Estimated by a model fitted to DFT

| crystal | space group | system | method | remark | result |
|---|---|---|---|---|---|
| wurtzite aluminum nitride | - | V_Al–N_i center | estimated HSE | - | binding energy (positive if they attract) (v_Al(-2) + N_i(0) → v_Al–N_i(-2)) 2.93 eV |
| sphalerite (zinc sulphide) | - | C_Zn–Si_S center | ML-HSE | - | binding energy (positive if they attract) (Fermi level at the valence band's top) 0.9 eV |
| hexagonal La2O3 | P-3m1 | P on O's site next to interstitial N | surrogate HSE | shallow levels aren't counted | transition level above valence band (+2/0) 2.86 eV |
| monoclinic ZrO2 | P21/c | B on Zr's site next to Cl on O's site | ML-HSE | shallow levels aren't counted | transition level above valence band (0/-1) 4.92 eV |
| alpha-Al2O3 | R-3c | N on O's site next to S on O's site | ML-HSE | - | binding energy (positive if they attract) (Fermi level at the valence band's top) -0.88 eV |
| diamond cubic Si | Fd-3m | interstitial N next to interstitial Si | ML-HSE | shallow levels aren't counted | transition level above valence band (+1/-1) 1.09 eV |
| cubic zinc selenide | - | Ga_Zn–F_i center | ML-predicted HSE | - | binding energy (positive if they attract) (Ga_Zn(+1) + F_i(-1) → Ga_Zn–F_i(0)) 0.58 eV |
| monoclinic gallium(III) oxide | - | Sc_Ga–Sn_Ga center | ML-predicted HSE | - | binding energy (positive if they attract) (Sc_Ga(0) + Sn_Ga(+1) → Sc_Ga–Sn_Ga(+1)) 0 eV |